Machine-learning estimates, not calculations

Im-3m Na(100) on R-3m NaN3(01-12) was studied in surrogate r²SCAN+rVV10 (remark: this method failed a lab check: work of separation), where its work of separation (WoS) equals 0.36 J m⁻².
Cr(110) on ReB2(11−20) (rhenium diboride structure) was studied in surrogate r²SCAN+rVV10 (remark: this method has passed no lab check, and failed one on pairs that react), where its interfacial cleavage energy equals 4.88 J m⁻².
a HfRu(110) [Pm-3m]/TaB(001) [Cmcm] stack was studied in surrogate r²SCAN+rVV10, where its work of separation (WoS) equals 5.13 J m⁻².
a ScSi(111) [Cmcm]/Hf$_{3}$Al$_{3}$C$_{5}$(0001) [P6$_{3}$/mmc] stack was studied in surrogate r²SCAN+rVV10, where its work of separation (WoS) equals 2.23 J m⁻².
Within surrogate r²SCAN+rVV10, a Nb$_{4}$AlC$_{3}$(0001) [P6$_{3}$/mmc]/TaSi$_{2}$(10-11) [P6$_{4}$22] stack is found to have a work of separation (WoS) of 4.08 J m⁻².
Within surrogate r²SCAN+rVV10, a CaIn$_{2}$P$_{2}$(0001) [P6$_{3}$/mmc]/BaO$_{2}$H$_{2}$(001) [P2$_{1}$/c] stack is found to have a work of separation (WoS) of 1.04 J m⁻².
Within surrogate r²SCAN+rVV10, a NbIr(110) [P4/mmm]/Pt(100) [Fm-3m] stack is found to have a work of separation (WoS) of 6.78 J m⁻².
Within surrogate r²SCAN+rVV10, an Au(111) [Fm-3m]/RbTmO$_{2}$(0001) [R-3m] stack (remark: this method failed a lab check: work of separation) is found to have a work of separation (WoS) of 0.53 J m⁻².
a MgAl$_{2}$C$_{2}$(10-11) [P-3m1]/Sr$_{2}$TiO$_{4}$(110) [I4/mmm] stack was studied in surrogate r²SCAN+rVV10, where its work of separation (WoS) equals 1.72 J m⁻².
Within surrogate r²SCAN+rVV10, a NiSb$_{2}$(010) [Pnnm]/CuGaS$_{2}$(101) [I-42d] stack (remark: this method failed a lab check: work of separation) is found to have a work of separation (WoS) of 0.73 J m⁻².
Within surrogate r²SCAN+rVV10, the fluorite-structured NiSi$_{2}$(111)–Re(0001) interface (remark: this method has passed no lab check, and failed one on pairs that react) is found to have an interfacial cleavage energy of 3.98 J m⁻².
Within surrogate r²SCAN+rVV10, I4/mmm Pa(110) on Fd-3m Ge(111) (remark: this method failed a lab check: work of separation) is found to have a work of separation (WoS) of 2.56 J m⁻².
Within surrogate r²SCAN+rVV10, Fm-3m Pd(111) on P-3m1 SrMg2Bi2(10-11) (remark: this method failed a lab check: work of separation) is found to have a work of separation (WoS) of 1.9 J m⁻².
Within surrogate r²SCAN+rVV10, a Ti$_{2}$AlC(0001) [P6$_{3}$/mmc]/ThO$_{2}$(110) [Fm-3m] stack (remark: this method failed a lab check: work of separation) is found to have a work of separation (WoS) of 1.64 J m⁻².
a Gd$_{2}$BiO$_{2}$(103) [I4/mmm]/TiRe(110) [Pm-3m] stack was studied in surrogate r²SCAN+rVV10, where its work of separation (WoS) equals 2.77 J m⁻².
Within surrogate r²SCAN+rVV10, a CuAu$_{3}$(110) [Pm-3m]/Be(0001) [P6$_{3}$/mmc] stack is found to have a work of separation (WoS) of 2.8 J m⁻².